Learned estimates of DFT results for possibly hypothetical materials (not calculations).

| formula | method | remark | W_sep [J m⁻²] |
|---|---|---|---|
| InSb(110)/BaAg2(011) | ML-r2SCAN+rVV10 | this method failed a lab check | 1.0 |
| BAs(110)/Li2O(111) | ML-r2SCAN+rVV10 | this method failed a lab check | 0.3 |
| P21/m NbSe3(10-1) on Fm-3m KI(100) | ML-r2SCAN+rVV10 | this method failed a lab check | 0.2 |
| LiCl(100)/Nb2Se(100) | ML-r2SCAN+rVV10 | this method failed a lab check | 0.4 |